According to ML-r2SCAN meta-GGA, Mo3Rh on amorphous HfO2 (remark: a learned potential made the glass; this method failed a lab check) has an effective work function of 4.0 eV.

At the ML-HSE06 hybrid DFT level, non-crystalline GeSiSe (atomic ratio Ge:Si:Se = 8:22:70) (remark: a learned potential made the glass) shows an estimated gap without tail states of 2.7 eV.

According to ML-RPBE, the (310) surface of Ba2CuAsP in Cmc21 has an adsorption energy of H by RPBE of -0.3 eV.

According to ML-HSE06 on a learned potential's paths, Na migration by the interstitial mechanism in Na14Ni2S9 in P-3 (charge: 1, path: the easiest) has a migration barrier of 0.5 eV.

According to ML-r2SCAN meta-GGA, Si8Nb3SbO26 in P1 has a shear modulus of 48 GPa.

At the ML-r2SCAN+rVV10 level, the Re(0001)/C-terminated Ti3AlC(111) interface (remark: this method failed a lab check) shows a work of separation of 5.3 J/m².

According to ML-r2SCAN meta-GGA, Al with C in solid solution (800 K) has a free energy of segregation to grain boundaries of -0.5 eV.

According to ML-r2SCAN meta-GGA, Mn5AlB2 in I4/mcm has an energy of formation of -0.3 eV/atom.

According to ML-r2SCAN meta-GGA, La3Mg on amorphous ZrO2 (remark: a learned potential made the glass; this method failed a lab check) has an effective work function of 3.6 eV.

According to ML-r2SCAN+rVV10 with HSE06 band edges, an InGaP2(112) [zincblende (110)]/InP(110) junction has a valence offset (film less substrate) of 0.1 eV.

At the ML-r2SCAN+rVV10 level, P42/mnm IrO2(100) on Fm-3m Pb(111) (remark: this method failed a lab check) shows a work of separation of 2.0 J/m².

According to ML-r2SCAN+rVV10, non-crystalline Si26.5Ca6.8B2.7Zr1.9O50.9N11.2 (remark: a learned potential made the glass) has a density of 2.7 g/cm³.

According to ML-r2SCAN meta-GGA, a-FeNbCoP (atomic ratio Fe:Nb:Co:P = 75:8:6:11) (remark: a learned potential made the glass) has a density of 7.6 g/cm³.

At the ML-r2SCAN meta-GGA level, the (01-1) facet of triclinic Tm2Ti2VBO11 in No. 2 (from the bulk band edges) (remark: 4f levels left out) shows an ionization energy of 7.8 eV.

According to ML-r2SCAN meta-GGA, MgN in P-62m has a mean linear thermal expansion at 300 K of 10 ppm/K.

At the ML-r2SCAN+rVV10 level, tetragonal BaAl4SnSe8 in No. 87 shows a hole mass of 1.5 m_e.